Surrogate-model predictions

{"formula": "ZnS", "case": "Sn substituting Zn and migrating via a Zn vacancy, q = 0, zinc-blende", "xc": "ML-estimated r2SCAN", "migration barrier [eV]": 1.62}
{"formula": "SiC", "sg": "P63mc", "case": "As migration by the vacancy mechanism, 4H, on C's site, paired with a vacancy of C, charge +2", "xc": "ML-estimated r2SCAN", "rate-limiting migration barrier [eV]": 5.32}
{"formula": "C", "sg": "Fd-3m", "case": "Sb on C's site next to interstitial Mn", "xc": "estimated HSE06", "binding energy when E_F lies at the conduction band's bottom [eV]": 2.11}
{"formula": "monoclinic ZrO2", "sg": "P21/c", "case": "nearest-neighbor pair of a W atom occupying a Zr site and Sc in place of one Zr atom", "xc": "ML-HSE06", "complex binding energy with E_F at the conduction band's bottom [eV]": -0.13}
{"formula": "α-Al2O3", "case": "Si_O-Cl_i pair", "xc": "estimated HSE06", "complex binding energy with E_F at the valence band's top [eV]": -1.4}
{"formula": "2H-MoS2", "sg": "P63/mmc", "case": "substitutional C on the Mo sublattice next to substitutional Te on the S sublattice", "xc": "ML-HSE06", "defect-pair binding energy for C_Mo(-1) + Te_S(0) → C_Mo–Te_S(-1) [eV]": 0.75}
{"formula": "wurtzite GaN", "sg": "P63mc", "case": "nearest-neighbour configuration of a single H interstitial and Cl at an interstitial site", "xc": "ML-estimated HSE06", "remark": "shallow levels aren't counted", "transition level above valence band (+2/+1) [eV]": 1.75}
{"formula": "monoclinic HfO2", "case": "Be_Hf-N_i complex", "xc": "estimated HSE06", "remark": "shallow levels aren't counted", "ε(0/-1) measured down from the conduction band edge [eV]": 2.81}
{"formula": "Si", "sg": "Fd-3m", "case": "migration of interstitial Ru, diamond-cubic, charge +1", "xc": "ML-estimated r2SCAN", "migration enthalpy [eV]": 0.97}
{"formula": "zinc-blende AlAs", "case": "Cl on As's site next to interstitial Al", "xc": "estimated HSE06", "remark": "shallow levels aren't counted", "+1/0 thermodynamic level below the CBM [eV]": 0.15}
{"formula": "periclase (MgO)", "case": "H atom at an interstitial site next to a Mg interstitial", "xc": "surrogate HSE06", "fixed-charge binding energy for H_i(+1) + Mg_i(+2) → H_i–Mg_i(+3) [eV]": -0.67}
{"formula": "Y3Al5O12", "sg": "Ia-3d", "case": "Ca on interstitial sites, q = +2, garnet", "xc": "ML-HSE06", "migration barrier [eV]": 0.8}
{"formula": "HfZrO4", "sg": "Pc", "case": "N at a site normally held by O adjacent to the Zr_i defect, an ordered alloy", "xc": "ML-estimated HSE06", "neutral binding energy [eV]": 3.24}
{"formula": "α-quartz SiO2", "case": "one O atom in an interstitial position with the K-on-Si substitution as its nearest neighbour", "xc": "ML-predicted HSE06", "complex binding energy, K_Si(+1) + O_i(0) → K_Si–O_i(+1) [eV]": 2.89}
{"formula": "zinc-blende GaP", "case": "substitutional F on the P site in the first coordination shell of In occupying one Ga site", "xc": "ML-estimated HSE06", "binding energy (positive if they attract) (F_P(+1) + In_Ga(0) → F_P–In_Ga(+1)) [eV]": 0.49}
{"formula": "bixbyite In2O3", "case": "Re_In-H_i pair", "xc": "estimated HSE06", "fixed-charge binding energy (q = +1) [eV]": -0.07}
{"formula": "hexagonal La2O3", "case": "Ta substituting for La directly beside the Hf-on-La substitution", "xc": "ML-HSE06", "defect-pair binding energy for Hf_La(-1) + Ta_La(-2) → Hf_La–Ta_La(-3) [eV]": 0.38}
{"formula": "rock-salt ZrN", "case": "Mg_N bound to a nearest-neighbour N vacancy", "xc": "estimated r2SCAN", "migration barrier [eV]": 3.76}
{"formula": "ZnTe", "sg": "F-43m", "case": "P migration by the interstitial mechanism, zinc-blende, charge -1", "xc": "estimated HSE06", "migration enthalpy [eV]": 0.7}
{"formula": "Ga2O3", "sg": "C2/m", "case": "interstitially diffusing W [+3], β-phase", "xc": "ML-predicted r2SCAN", "kinetic barrier to long-range diffusion [eV]": 1.59}
{"formula": "zircon, ZrSiO4", "case": "nearest-neighbour configuration of one Mg atom in place of a host Zr atom and Sn at a site normally held by Zr", "xc": "ML-estimated HSE06", "remark": "shallow levels aren't counted", "-1/-2 transition level relative to the CBM (downward) [eV]": 5.39}
{"formula": "wurtzite BeO", "case": "P_Be–V_Be pair carrying total charge +1", "xc": "ML-HSE06", "long-range migration barrier [eV]": 3.05}
{"formula": "WSe2", "case": "interstitial Au in charge state +1, bulk 2H", "xc": "surrogate HSE06", "kinetic barrier to long-range diffusion [eV]": 0.84}
{"formula": "BAs", "sg": "F-43m", "case": "+1 state of H interstitial, zinc-blende", "xc": "surrogate r2SCAN", "migration energy [eV]": 0.59}
{"formula": "YOF", "case": "Fe_Y with a neighbouring V_Y carrying total charge -3, rhombohedral", "xc": "ML-estimated r2SCAN", "activation energy for migration [eV]": 2.86}
{"formula": "zinc-blende InP", "case": "O_P-Mn_i pair", "xc": "ML-HSE06", "remark": "shallow levels aren't counted", "energy of the +1/0 transition below the conduction band bottom [eV]": 0.45}
{"formula": "rutile GeO2", "case": "complex of aluminum at a germanium site and a Li_i interstitial", "xc": "ML-estimated HSE06", "binding energy (positive if they attract) (Al_Ge(-1) + Li_i(+1) → Al_Ge–Li_i(0)) [eV]": 0.52}
{"formula": "β-Si3N4", "sg": "P63/m", "case": "Si monovacancy immediately neighbouring the V_N defect", "xc": "ML-predicted HSE06", "binding energy (Fermi level at the conduction band's bottom) [eV]": -1.48}
{"formula": "CaF2", "sg": "Fm-3m", "case": "Y_Ca-V_Ca complex", "xc": "estimated HSE06", "remark": "shallow levels aren't counted", "transition level above valence band (0/-1) [eV]": 1.51}
{"formula": "rutile SnO2", "case": "Te occupying one O site and a single Co interstitial side by side", "xc": "ML-predicted HSE06", "energy lowering upon pairing, Te_O(0) + Co_i(+1) → Te_O–Co_i(+1) [eV]": 0.26}
{"formula": "orthorhombic Si2N2O", "case": "P_Si-Sb_Si complex", "xc": "ML-estimated HSE06", "binding energy (positive if they attract) (Fermi level at the conduction band's bottom) [eV]": -0.98}
{"formula": "SnO", "case": "diffusing Mn interstitials carrying total charge +3, tetragonal", "xc": "ML-estimated r2SCAN", "rate-limiting migration barrier [eV]": 0.67}